Estimated by a model fitted to DFT

According to estimated HSE06 hybrid DFT, Mn on In's site next to interstitial Co in InGaZnO4 (P2/m) (an ordered alloy) (remark: shallow levels aren't counted) has a trap depth Ec − Et (+3/+2) of 2.58 eV.
According to ML-HSE06 hybrid DFT, F on As's site next to Sn on Ga's site in zinc-blende GaAs (F-43m) (remark: shallow levels aren't counted) has a trap depth Ec − Et (+1/−1) of 0.4 eV.
According to ML-estimated HSE06 hybrid DFT, a defect pair of Al-site W and a H interstitial in 2H-aluminium nitride (remark: shallow levels aren't counted) has a trap depth Ec − Et (+2/+1) of 3.14 eV.
According to ML-estimated HSE06 hybrid DFT, O on Zr's site next to interstitial Co in monoclinic ZrO2 (P21/c) (remark: shallow levels aren't counted) has a trap depth Ec − Et (−4/−5) of 0.14 eV.
At the ML-HSE06 hybrid DFT level, a defect pair of Si-site B and Hf-site In in hafnon (hafnium(IV) silicate) (remark: shallow levels aren't counted) shows a trap depth Ec − Et (−1/−2) of 5.55 eV.
According to surrogate HSE06 hybrid DFT, a defect pair of C-site B and a F interstitial in 4H-carborundum (remark: shallow levels aren't counted) has a trap depth Ec − Et (0/−2) of 1.07 eV.
At the surrogate HSE06 hybrid DFT level, a defect pair of Si-site Sr and Si-site Zr in quartz (silicon(IV) oxide) (P3221, trigonal) (remark: shallow levels aren't counted) shows a trap depth Ec − Et (+2/+1) of 7.24 eV.
According to surrogate HSE06 hybrid DFT, interstitial Cu next to interstitial Cu in diamond cubic Si (Fd-3m) (remark: shallow levels aren't counted) has a trap depth Ec − Et (+1/0) of 0.47 eV.